Rough figures, taken from calculations and perturbed at random

## ferroelectric orthorhombic hafnia, oxygen divacancy (VO–VO)
approximate HSE06 results
charge-state transition level (−2/−4) under the CBM: 0.93 eV